Estimates, from a fitted model

# ML-estimated band-gap energy [electron-volts]; ML-estimated melting temperature [K]; ML-estimated volume per atom [Å³/atom]
Ge0.19Pb0.81O2 (space group P42/mnm) | 1.72, 1324, 12.88
Li0.1Zn0.9Ge0.26Ga1.74N3 | 2.95, 1890, 11.48
Ce1 Cs1 Mg1 S3 (space group Cmcm) | 2.71, 1587, 29.3
Ba1 Mg1 O5 Y2 | 5.26, 2178, 13.98
LaCuP0.67Se0.33O | 1.56, 1749, 17.00
Gd3 Nb1 O7 | 3.96, 2280, 13.64
BaFe1.74Cr0.05Se3 | 0.23, 1312, 25.3
CsBa2Sc3O7 | 4.80, 2018, 16.32
Al1.88Cu0.12O3 | 4.31, 2064, 9.08
Cs2LiBiBr0.4I5.6 | 1.92, 786, 42.9
F1 O5 P1 Pt3 (space group P21/c) | 2.10, 1208, 12.57
Cu0.635Ga0.62Ge0.3375P0.0375S2 | 2.36, 1208, 19.84
B2 Cd1 O4 | 5.10, 1505, 9.79
Cd1 Cu2 Pb1 S4 | 1.15, 1015, 21.9
Pt0.97Te0.3S1.7 | 0.89, 1241, 19.47
I3 Ir1 | 1.47, 829, 32.2
K2Mn0.2Re0.8H9 | 4.89, 592, 12.29
Hg3 Na2 S4 | 2.28, 921, 23.6
B0.4Ga1.6O3 (space group Cmc21) | 5.16, 1686, 10.70
MgHgC4Se4N4 | 3.12, 520, 21.8
Cs4 S11 Ta2 | 2.47, 1020, 30.5
As2 Cd3 Mo1 O10 | 3.42, 1146, 14.02
S3 Si2 | 3.23, 936, 23.2
H2S0.96Rh0.04 | 3.55, 365, 13.86